{"compound": "melt-quenched amorphous Co0.37Fe0.32Ta0.04B0.27", "method": "ML-DFT-r2SCAN", "remark": "a learned potential made the glass", "mass density ρ_m [g cm⁻³]": 8.39}
{"compound": "amorphous Sn16Ge4Te26Sb54", "method": "ML-r2SCAN+rVV10", "remark": "a learned potential made the glass", "mass density ρ_m [g cm⁻³]": 6.14}
{"compound": "amorphous Bi59Ta41 oxide", "method": "ML-r2SCAN+rVV10", "remark": "a learned potential made the glass", "mass density ρ_m [g cm⁻³]": 8.42}
{"compound": "amorphous W84Ga16 oxynitride with 37% N", "method": "ML-r2SCAN+rVV10", "remark": "a learned potential made the glass", "mass density ρ_m [g cm⁻³]": 7.04}
{"compound": "amorphous Mg54Co25Hf21 oxide", "method": "ML-r2SCAN+rVV10", "remark": "a learned potential made the glass", "mass density ρ_m [g cm⁻³]": 5.51}
{"compound": "amorphous La58Hf42 oxynitride with 33% N", "method": "ML-r2SCAN+rVV10", "remark": "a learned potential made the glass", "mass density ρ_m [g cm⁻³]": 7.51}
{"compound": "glassy Co0.33Al0.12S0.55", "method": "ML-r2SCAN+rVV10", "remark": "a learned potential made the glass", "mass density ρ_m [g cm⁻³]": 4.06}
{"compound": "glassy B0.75Na0.25O1.25", "method": "ML-r2SCAN+rVV10", "remark": "a learned potential made the glass", "mass density ρ_m [g cm⁻³]": 2.13}